Estimates, from a fitted model

For each compound: ML-estimated energy gap [electronvolts]; ML-estimated room-temperature thermal conductivity [W/(cm K)]; ML-estimated Debye temperature [kelvins]; ML-estimated formation enthalpy [eV/at.]
Ag₂HgGeTe₄ is 0.39, 0.0067, 150, -0.11
FeRh2Se3.75S0.25 is 0.38, 0.0187, 250, -0.45
In₀.₆Ga₀.₆As₀.₄P₀.₄ is 0.69, 0.0233, 260, -0.29
Ca₁.₉₄Ba₀.₀₆SrSc₂O₆ is 5.45, 0.0232, 520, -3.55
Ca₉Mg₂Ti₂Sb₃N₇ is 1.02, 0.0186, 380, -1.18
Al₀.₉Cd₀.₁As₀.₉Te₀.₁ is 2.03, 0.074, 330, -0.56
Gd₀.₂₁Ga₁.₇₉O₃ is 4.99, 0.0454, 530, -2.42
Cd₀.₂₇Hg₀.₇₃Te is 0.15, 0.0105, 140, -0.24